Surrogate-model predictions for possibly hypothetical materials:

When Sn6PdO8 (F-43m) is calculated with ML-r2SCAN, the hole mass is 4 m_e.
We ran ML-r2SCAN on La3Cu2In9 (Immm) and found that its energy of formation is -0.5 eV/atom.
When a-La0.8Ga0.2O1.5 in contact with Si is calculated with ML-r2SCAN with hybrid band edges (remark: a learned potential made the glass; this method failed a lab check), the electron barrier is 1.7 eV.
When ZnBe4Se4O (P21) is calculated with ML-r2SCAN+rVV10, without spin-orbit coupling, over all directions, the mean electron mass is 0.4 m_e.
When melt-quenched amorphous (MgO)₀.₈₅₁(Al₂O₃)₀.₁₄₉ is calculated with ML-HSE06 (remark: a learned potential made the glass), the predicted gap with tail states is 4.5 eV.
We ran ML-r2SCAN with HSE06 band edges on a PdGe/AlGaN2(0001) Schottky junction (remark: this method failed a lab check) and found that its electron barrier is 2.0 eV.
We ran ML-r2SCAN on N-phase sodium niobate and found that its electronic permittivity is 4.8.
We ran ML-r2SCAN with HSE06 band edges on a MgGa2/Si(111) Schottky junction (remark: this method failed a lab check) and found that its electron barrier is 0.5 eV.